Surrogate-model predictions

Ge (Fd-3m), O_Ge with a neighbouring V_Ge carrying total charge -2, diamond-cubic; surrogate r2SCAN; migration enthalpy: 1.28 eV
BeO, mobile interstitial W carrying total charge +2, wurtzite; estimated r2SCAN; kinetic barrier to long-range diffusion: 2.3 eV